compound  symmetry  case  functional  remark  result
NiSn(BO3)2  I4/m  -  ML-r²SCANh  without LO-TO splitting  maximum zone-center phonon frequency (no LO-TO splitting) 1273 cm-1
amorphous gallium titanium lanthanum oxynitride (Ga0.74Ti0.21La0.05O1.128N0.318)  -  -  ML-HSE06 hybrid DFT  a learned potential made the glass  predicted bandgap with tail states 3.52 eV
CsRbScAlO4  Pc  -  ML-r²SCAN+rVV10  -  effective mass of a hole (m*_h) 6.1 m_0
BaTeO4  P21/c  temperature: 300  ML-r²SCAN+rVV10  -  average LTC at 300 K excluding isotope scattering, from r2SCAN Boltzmann transport calculations 2.23 W/m-K